Machine-learning estimates for known or invented materials (not first-principles results)

CuO<sub>24</sub>RhSr<sub>8</sub>Ti<sub>6</sub> (P4/mmm, no. 123) was studied in ML-r2SCAN meta-GGA, where its B<sub>0</sub> equals 177 GPa. Ag<sub>6</sub>O<sub>8</sub>P (P-1, no. 2) was studied in ML-r2SCAN+rVV10, where its B<sub>0</sub> equals 74 GPa. Within ML-r2SCAN meta-GGA, GeSi<sub>2</sub>Tb<sub>5</sub> (I4/mcm, no. 140) is found to have a B<sub>0</sub> of 70 GPa. Within ML-r2SCAN meta-GGA, Sm2SiO4Te (Pbcm) is found to have a B<sub>0</sub> of 113 GPa. Within ML-r2SCAN meta-GGA, MoMnIr6 (P4/mmm) is found to have a B<sub>0</sub> of 322 GPa. Within ML-r2SCAN meta-GGA, CuNi<sub>4</sub>V (Pmma, no. 51) is found to have a B<sub>0</sub> of 219 GPa. CuF<sub>11</sub>PdRb<sub>3</sub>Zr (P-1, no. 2) was studied in ML-r2SCAN meta-GGA, where its B<sub>0</sub> equals 32.6 GPa. Within ML-r2SCAN meta-GGA, CuErSe<sub>2</sub> (P3m1, no. 156) is found to have a B<sub>0</sub> of 72 GPa.